A fitted model's guesses for possibly hypothetical materials

ML-r2SCAN+rVV10 predicts that a film of Fe(110) on Sr-ended SrZrO₃(101) (remark: this method failed a lab check) has a θ_c of 121 deg.